Estimated by a model fitted to DFT

1. P2₁3 PtAl(111) grown on I4/m Ti₄O₅(100): estimated r²SCAN+rVV10 W_sep 3.22 J m-2
2. Pm-3n Nb3Sn(100) on P4/mmm Sr2Nb5O9(001): estimated r²SCAN+rVV10 W_sep 1.9 J m-2
3. P3₂21 SiO₂(10-10) grown on P6₃/mmc SrIn₂P₂(0001): estimated r²SCAN+rVV10 W_sep 2.36 J m-2
4. P6/mmm AlB₂(10-12) grown on I4/m Ga₂Te₅(121): estimated r²SCAN+rVV10 (remark: this method failed a lab check: work of separation) W_sep 1.06 J m-2
5. P6₃/mmc La(0001) grown on Cmcm La₃TaO₇(110): estimated r²SCAN+rVV10 (remark: this method failed a lab check: work of separation) W_sep 1.38 J m-2
6. Fm-3m CeO₂(110) grown on C2/m Al₂O₃(100): estimated r²SCAN+rVV10 W_sep 1.13 J m-2
7. Ibam Ti6Ge5(010) on Fm-3m Pb(111): estimated r²SCAN+rVV10 W_sep 1.63 J m-2
8. Im-3m Na(111) grown on Fm-3m BaF₂(111): estimated r²SCAN+rVV10 (remark: this method failed a lab check: work of separation) W_sep 0.36 J m-2
9. I4₁/amd Mo₂N(101) grown on Fm-3m Au(100): estimated r²SCAN+rVV10 W_sep 3.8 J m-2
10. Fm-3m ScB₁₂(110) grown on Ibam Ba₂ZnBi₂(110): estimated r²SCAN+rVV10 (remark: this method failed a lab check: work of separation) W_sep 1.58 J m-2
11. R-3m PtTe(0001) grown on Fddd TiGe₂(010): estimated r²SCAN+rVV10 W_sep 0.84 J m-2
12. Fm-3m TiC(100) grown on Cmcm BaPd(111): estimated r²SCAN+rVV10 W_sep 1.53 J m-2
13. Pm-3m YAg(110) grown on P6₃/mmc Nd(0001): estimated r²SCAN+rVV10 W_sep 1.83 J m-2
14. Pbcn W₂C(101) grown on F-43m DyNiSb(110): estimated r²SCAN+rVV10 (remark: this method failed a lab check: work of separation) W_sep 3.12 J m-2
15. Pmc2₁ AlInN₂(100) [wurtzite (11-20)] grown on R-3m CaCN₂(01-12): estimated r²SCAN+rVV10 W_sep 0.97 J m-2
16. P213 RhSi(100) on I4/m Ta4N5(001): estimated r²SCAN+rVV10 W_sep 2.15 J m-2
17. Im-3m Mo(110) grown on F-43m NiMnSb(100): estimated r²SCAN+rVV10 W_sep 3.73 J m-2
18. C2/m TaAs₂(20-1) grown on C2/c GdNbO₄(010): estimated r²SCAN+rVV10 (remark: this method failed a lab check: work of separation) W_sep 0.57 J m-2
19. Pbcn Mo2C(101) on P6/mmm YSi2(10-10): estimated r²SCAN+rVV10 W_sep 3.37 J m-2
20. Cmcm ZrSi₂(001) grown on Fm-3m Co(111): estimated r²SCAN+rVV10 W_sep 3.64 J m-2
21. P4/mcc NbTe4(100) on I4/mmm Pt2Si(101): estimated r²SCAN+rVV10 W_sep 1.2 J m-2
22. Fm-3m NiSi₂(111) grown on I4/mcm Zr₂Ni(110): estimated r²SCAN+rVV10 W_sep 3.79 J m-2
23. P6322 Ni3N(0001) on P63/mmc LiO(10-10): estimated r²SCAN+rVV10 (remark: this method failed a lab check: work of separation) W_sep 0.64 J m-2
24. P6/mmm TiB2(10-11) on R-3m NiCl2(0001): estimated r²SCAN+rVV10 (remark: this method failed a lab check: work of separation) W_sep 0.48 J m-2